Estimates for ideal, clean interfaces

formula, functional, remark, separation work [J m⁻²]
I4/mmm NbGa3(001) on Fd-3m LaPt2(110), surrogate r2SCAN+rVV10, -, 2.8
F-43m BeSe(111)A on R-3m Ge4As2Te7(0001), surrogate r2SCAN+rVV10, -, 0.3
P63/mmc Zr2N2S(0001) on P63/mmc MoTe2(0001), surrogate r2SCAN+rVV10, -, 0.5
film of cubic Mo3Si(110) on trigonal La2O3(0001), surrogate r2SCAN+rVV10, this method failed a lab check: work of separation, 1.8
film of orthorhombic Pb2OClF(001) on cubic Ge(110), surrogate r2SCAN+rVV10, -, 0.8
film of monoclinic Co2Al9(001) on cubic Si(100), surrogate r2SCAN+rVV10, this method failed a lab check: work of separation, 2.8
film of cubic BaZrO3(100) on trigonal SrMg2Sb2(0001), surrogate r2SCAN+rVV10, -, 1.3
Pm-3m TiTc(100) on Pn-3m Cu2O(111), surrogate r2SCAN+rVV10, this method failed a lab check: work of separation, 3.4
film of hexagonal WB2(0001) on rock-salt ThP(100), surrogate r2SCAN+rVV10, -, 3.1
film of orthorhombic LiC(101) on trigonal MgBr2(0001), surrogate r2SCAN+rVV10, -, 0.2
Im-3m K(100) on C2/m Hf2Te(001), surrogate r2SCAN+rVV10, -, 0.5
film of hexagonal LaZn5(11-21) on orthorhombic SrSn(010), surrogate r2SCAN+rVV10, -, 1.4
film of hexagonal Ti2InN(0001) on 6H SiC(0001)B, surrogate r2SCAN+rVV10, this method failed a lab check: work of separation, 6.4
film of monoclinic Co2Al9(101) on trigonal CaMg2Bi2(0001), surrogate r2SCAN+rVV10, this method failed a lab check: work of separation, 1.4
P63/mmc Ti2InN(0001) on P-3m1 Ti2O(01-11), surrogate r2SCAN+rVV10, -, 3.9
I4/m Zr5Te4(110) on Pm-3m HfIr3(100), surrogate r2SCAN+rVV10, -, 2.8
film of tetragonal PbTiO3(210) on orthorhombic SrZrO3(001), surrogate r2SCAN+rVV10, -, 1.8
film of cubic CsF(100) on cubic GaAs(100), surrogate r2SCAN+rVV10, -, 0.4
P4/mmm SrNb4O6(001) on Fm-3m CrN(100), surrogate r2SCAN+rVV10, this method failed a lab check: work of separation, 2.6
film of hexagonal Sc5Ge3(10-10) on hexagonal PdTe(10-10), surrogate r2SCAN+rVV10, -, 2.5
film of A15 Nb3Au(110) on pyrochlore La2Zr2O7(110), surrogate r2SCAN+rVV10, this method failed a lab check: work of separation, 1.6
I4/mcm Ta2Ni(110) on P3121 AlPO4(0001), surrogate r2SCAN+rVV10, this method failed a lab check: work of separation, 2.9
Cmcm Zr3AlN(010) on Pm-3m CsHgF3(110), surrogate r2SCAN+rVV10, this method failed a lab check: work of separation, 3.7
Fm-3m Rh2P(111) on R-3m KErS2(0001), surrogate r2SCAN+rVV10, this method failed a lab check: work of separation, 0.5